Estimates, from a fitted model

ML-estimated fundamental band gap [eV]:
Li2In2SiO6 4.64
SmHoO$_3$ 5.37
Eu$_3$Bi$_4$O$_{0.72}$S$_{8.28}$ 1.00
Pb$_2$AuF$_7$ 2.98
Cd0.21Mg0.79Se 3.30
ZnW$_{0.9}$S$_{0.1}$O$_4$ 3.73
Ta$_2$SiTe$_4$ 0.23
Al$_{0.3}$Zn$_{0.9}$Sb$_{0.1}$Te$_{0.7}$ 1.89
Tl$_3$In$_3$Se$_5$S$_5$ 1.65
ordered BiTeI$_{0.5}$Br$_{0.5}$ 0.49
NaAgIn$_{1.6}$Ga$_{0.4}$GeS$_6$ 2.70
Sb3HO5 3.06
Yb$_{0.05}$La$_{0.95}$PO$_4$ 7.60
Sc$_2$ZnO$_4$ 5.06
InP$_{0.84}$Sb$_{0.16}$ 0.97
Cs$_{0.02}$K$_{0.98}$EuGeS$_4$ 1.71
K$_3$In$_3$H$_2$O$_7$ 3.46
KEuGeSeS3 1.64
Sb$_6$Se$_2$O$_{15}$ 3.31
Ba$_{10}$Ti$_{16}$(B$_2$O$_{17}$)$_3$ 3.32
KBaAlSe$_3$ 3.39
La$_3$CuSiSe$_7$ 2.14
Cs$_2$Ge(FSe$_3$)$_2$ 2.03
Br$_4$C$_{16}$ClH$_8$O$_4$S$_8$ 2.13
B$_2$PO$_5$ 7.62
C4H19Rb19Hg7N4Se19 (space group Cmcm) 2.06
Ca$_2$ZnO$_2$ 3.10
LiZrCu$_3$S$_4$ 2.49
Ga2Ge0.04Sn0.96PbSe6 1.71
BaAl$_3$Zn$_2$In$_9$Sb$_{14}$ 0.54
K0.39Na0.61Ag2PS4 2.87
Ba$_2$Cl$_2$CuO$_2$ 2.08